Values estimated by a neural network for possibly hypothetical materials (not simulated directly):

Formula & Symmetry & System & Theory & Remark & Result \\
\hline
chromium zinc silicide (Cr$_2$Zn$_3$Si) & Cm, No. 8 & - & ML-r2SCAN meta-GGA & - & universal anisotropy index (5G_V/G$_R$ + K$_V$/K$_R$ − 6) 0.39 \\
scandium sesquisulfide & C2/m, No. 12 & S-site N (NS) & ML-r2SCAN with HSE06 band edges & further charges may be stable & (0/−) charge transition level below the CBM 1.72 eV \\
ErMnGe2 & P-4m2 & - & ML-r2SCAN meta-GGA & - & mass density 8.10 g/cm³ \\
In$_{14}$Mg$_9$SiS$_{32}$ & Cmm2, No. 35 & - & ML-r2SCAN meta-GGA & - & Young's modulus of elasticity 68 GPa \\
La2ScCu2 & P4/mbm & - & ML-r2SCAN meta-GGA & - & volume-normalised absorption cross-section of a small spherical particle in water over 400–700 nm 24.2 μm²/μm³ \\
magnesium yttrium oxide (MgY$_2$O$_4$) & Fd-3m, No. 227 & - & ML-r2SCAN meta-GGA & - & m$_{dh}$* 7.9 m_e \\
CsBrF6 & R-3 & - & ML-r2SCAN meta-GGA & - & phonon contribution to the Helmholtz free energy (T = 1000 K) -395 meV per atom \\
Cl2 S2 U1 & C2/m, No. 12 & - & ML-r2SCAN+rVV10 & - & m$_{dh}$* 15.0 m_e \\
CaGe$_2$Ga$_2$ & I4/mmm, No. 139 & - & ML-r2SCAN meta-GGA & - & CIELAB lightness L* 80.4 \\
Ca3AuIn2 & P4/mmm & - & ML-r2SCAN meta-GGA & - & interband imaginary permittivity ε″ at 2 eV 8.0 \\
magnesium tetrachloroaluminate & Pc, No. 7 & - & ML-r2SCAN+rVV10 & - & Young's modulus of elasticity 17.8 GPa \\
Al$_2$ZnGeAs$_4$ & P-42m, No. 111 & - & ML-r2SCAN+rVV10 & - & centroid of the phonon DOS 208 cm⁻¹ \\
Ba5Sr7 & C2/m & - & ML-r2SCAN meta-GGA & - & unscreened Drude ħω_p 1.63 eV \\
Hf$_3$H$_8$Pd$_6$Au$_3$F$_9$ & I4/mmm, No. 139 & - & ML-r2SCAN meta-GGA & - & lateral contraction ratio ν 0.357 \\
Cd$_2$TeS & Cm, No. 8 & antisite S on the Cd sublattice (SCd), at the defect's most favorable μ limit & ML-r2SCAN with HSE06 band edges & further charges may be stable & charge-state +1 formation energy (E$_F$ at the VB maximum) 2.17 eV \\
sodium cadmium neptunium oxide (NaCd$_2$NpO$_6$) & R3, No. 146 & - & ML-r2SCAN meta-GGA & - & mass density 7.08 g/cm³ \\
Sn$_8$Sc$_{12}$Te$_5$S$_5$ & R3m, No. 160 & - & ML-r2SCAN+rVV10 & - & atomization energy per atom 4.81 eV per atom \\
francium cadmium palladium chloride (Fr$_2$CdPdCl$_6$) & I4/mmm, No. 139 & - & ML-r2SCAN+rVV10 & - & CB1–CB2 separation 2.26 eV \\
Ni$_2$Th$_{10}$Cs$_5$Te$_{10}$S$_3$ & R-3m, No. 166 & - & ML-r2SCAN meta-GGA & - & electronic density of states N(E$_F$) with SO coupling 0.406 per eV per atom \\
CaIn2Cl4 & Pbam & (010) surface & ML-r2SCAN+rVV10 & - & estimated surface gap 2.49 eV \\
intermetallic LaCaPd$_3$ & P3m1, No. 156 & - & ML-r2SCAN+rVV10 & - & C$_{33}$ 105 GPa \\
lithium indium iodide (LiInI$_2$) & C2/m, No. 12 & - & ML-r2SCAN+rVV10 & - & estimated min. direct gap 2.36 eV \\
Ba$_4$Sb$_2$S & I-42d, No. 122 & - & ML-r2SCAN+rVV10 shifted to the HSE06 gap & - & E$_{onset}$ (direct absorption, α = 1/μm) 1.60 eV \\
intermetallic Ba$_2$Bi$_4$Al$_3$ & Cmce, No. 64 & - & ML-r2SCAN meta-GGA & - & interband imaginary permittivity ε″ at 3 eV 18.3 \\